Output of a DFT surrogate for real and hypothetical materials (not simulated directly).

Compound  Symmetry  Functional  Remark  Result
NaInMo₂O₈  #164  ML-r2SCAN meta-GGA  -  predicted gap slope with log volume -0.26 eV
La6Y2Sn3Te  C2/m  ML-r2SCAN+rVV10  -  cohesive energy with spin-orbit coupling 4.65 eV/atom
LaAl₃VPt₅  #65  ML-r2SCAN meta-GGA  -  cohesive energy with spin-orbit coupling 5.54 eV/atom
ordered K₀.₇₅Li₀.₂₅InC₂S₆  #148  ML-r2SCAN + SOC  -  conduction spin splitting 0.0 meV
La2O2(TeO4)  I-42m  ML-r2SCAN shifted to the HSE06 gap  -  Abbe number 39.5
Fe₃Co₄Al₈  #221  ML-r2SCAN meta-GGA  -  magnetisation 0.003 T
glassy Si₁₄Se₈₆  -  ML-r2SCAN+rVV10  a learned potential made the glass  mean coordination 2.2
MgTa₂Al₉  #141  ML-r2SCAN meta-GGA  -  permittivity at 633 nm (ε1) 2.4